{"compound": "PdTe(101̄0) [P6₃/mmc] contact to CsCuO(110) [Cmcm]", "method": "ML-r²SCAN+rVV10 with HSE06 band edges", "remark": "this method failed a lab check", "Schottky barrier height for electrons [eV]": 1.6}
{"compound": "Al(100) [Fm3̄m] contact to Ba₃Nb₂O₈(0001) [R3̄m]", "method": "ML-r²SCAN+rVV10 with HSE06 band edges", "remark": "this method failed a lab check", "Schottky barrier height for electrons [eV]": 2.5}
{"compound": "Tb(101̄0) [P6₃/mmc] contact to Si₃Ge(210) [P4̄m2] [diamond structure (310)]", "method": "ML-r²SCAN+rVV10 with HSE06 band edges", "remark": "this method failed a lab check; 4f levels left out", "Schottky barrier height for electrons [eV]": 0.3}
{"compound": "Pbcn W2C(010) on P21 HfZrO4(001) [ferroelectric hafnia (100)]", "method": "ML-r²SCAN+rVV10 with HSE06 band edges", "remark": "this method failed a lab check", "Schottky barrier height for electrons [eV]": 1.7}
{"compound": "I4/mmm ZrAl3(101) on Pnma SrGd2O4(001)", "method": "ML-r²SCAN+rVV10 with HSE06 band edges", "remark": "this method failed a lab check; 4f levels left out", "Schottky barrier height for electrons [eV]": 1.2}
{"compound": "Fm-3m Au(111) on Aem2 Bi2TeO5(100), fit 2", "method": "ML-r²SCAN+rVV10 with HSE06 band edges", "remark": "this method failed a lab check", "Schottky barrier height for electrons [eV]": 1.2}
{"compound": "Pm-3n V3Sb(110) on P-3m1 CaCd2Sb2(0001)", "method": "ML-r²SCAN+rVV10 with HSE06 band edges", "remark": "this method failed a lab check", "Schottky barrier height for electrons [eV]": 0.3}
{"compound": "Ag(111) [Fm3̄m] contact to Co₃O₄(111) [Fd3̄m]", "method": "ML-r²SCAN+rVV10 with HSE06 band edges", "remark": "this method failed a lab check", "Schottky barrier height for electrons [eV]": 1.6}
{"compound": "Pm-3m ScAl3(111) on I-42d SiO2(001)", "method": "ML-r²SCAN+rVV10 with HSE06 band edges", "remark": "this method failed a lab check", "Schottky barrier height for electrons [eV]": 2.7}
{"compound": "Fm-3m Co(110) on Cmcm DyCl3(010)", "method": "ML-r²SCAN+rVV10 with HSE06 band edges", "remark": "this method failed a lab check; 4f levels left out", "Schottky barrier height for electrons [eV]": 0.3}
{"compound": "ScPt₃(100) [Pm3̄m] contact to Sr₃SiO₅(110) [P4/ncc]", "method": "ML-r²SCAN+rVV10 with HSE06 band edges", "remark": "this method failed a lab check", "Schottky barrier height for electrons [eV]": 3.0}
{"compound": "Fm-3m VN(100) on Fmmm Rb2P3(011)", "method": "ML-r²SCAN+rVV10 with HSE06 band edges", "remark": "this method failed a lab check", "Schottky barrier height for electrons [eV]": 0.9}
{"compound": "PdTe(0001) [P6₃/mmc] contact to Mg₂NF(001) [I4₁/amd]", "method": "ML-r²SCAN+rVV10 with HSE06 band edges", "remark": "this method failed a lab check", "Schottky barrier height for electrons [eV]": 2.3}
{"compound": "LaMg₃(100) [Fm3̄m] contact to Cu₂HgSiTe₄(001) [I4̄2m]", "method": "ML-r²SCAN+rVV10 with HSE06 band edges", "remark": "this method failed a lab check", "Schottky barrier height for electrons [eV]": 0.3}
{"compound": "PdAs₂(110) [Pa3̄] contact to Sb₂Te₃(0001) [R3̄m]", "method": "ML-r²SCAN+rVV10 with HSE06 band edges", "remark": "this method failed a lab check", "Schottky barrier height for electrons [eV]": -0.1}
{"compound": "NbAs(001) [I4₁md] contact to Ba₃Nb₂O₈(011̄2) [R3̄m]", "method": "ML-r²SCAN+rVV10 with HSE06 band edges", "remark": "this method failed a lab check", "Schottky barrier height for electrons [eV]": 1.6}
{"compound": "P63/mmc RhTe(10-10) on F-43m ZnS(100)", "method": "ML-r²SCAN+rVV10 with HSE06 band edges", "remark": "this method failed a lab check", "Schottky barrier height for electrons [eV]": 2.0}
{"compound": "Pm-3m Pd3Sn(110) on P3121 Se(10-10)", "method": "ML-r²SCAN+rVV10 with HSE06 band edges", "remark": "this method failed a lab check", "Schottky barrier height for electrons [eV]": 0.9}
{"compound": "Mg(0001) [P6₃/mmc] contact to AlF₃(0001) [R3̄c]", "method": "ML-r²SCAN+rVV10 with HSE06 band edges", "remark": "this method failed a lab check", "Schottky barrier height for electrons [eV]": 2.5}
{"compound": "MoC(101̄0) [P6̄m2] contact to AlSb(110) [F4̄3m]", "method": "ML-r²SCAN+rVV10 with HSE06 band edges", "remark": "this method failed a lab check", "Schottky barrier height for electrons [eV]": 0.7}
{"compound": "Nb(110) [Im3̄m] contact to ZnCr₂O₄(111) [Fd3̄m]", "method": "ML-r²SCAN+rVV10 with HSE06 band edges", "remark": "this method failed a lab check", "Schottky barrier height for electrons [eV]": 1.7}
{"compound": "SrHg(111) [Pm3̄m] contact to CaMg₂Bi₂(0001) [P3̄m1]", "method": "ML-r²SCAN+rVV10 with HSE06 band edges", "remark": "this method failed a lab check", "Schottky barrier height for electrons [eV]": 0.6}
{"compound": "HfSiS(001) [P4/nmm] contact to HfS₂(0001) [P3̄m1]", "method": "ML-r²SCAN+rVV10 with HSE06 band edges", "remark": "this method failed a lab check", "Schottky barrier height for electrons [eV]": 0.2}
{"compound": "YAg(100) [Pm3̄m] contact to La₄Ti₃O₁₂(0001) [R3̄]", "method": "ML-r²SCAN+rVV10 with HSE06 band edges", "remark": "this method failed a lab check", "Schottky barrier height for electrons [eV]": 0.4}